# Neural-network predictions for possibly hypothetical materials (not simulated directly)

crystal & symmetry & functional & heat of formation with spin-orbit effects included [eV atom⁻¹] \\
\hline
CaMgZnFePt5Au & Pm & ML-r²SCAN & -0.56 \\
CoPdSe₃ & P1̄, No. 2 & ML-r²SCAN & -0.26 \\
PtSb₂Sr₃ & Pnma, No. 62 & ML-r2SCAN+rVV10 & -1.16 \\
CaIInO₆ & P3̄1c, No. 163 & ML-r²SCAN & -1.51 \\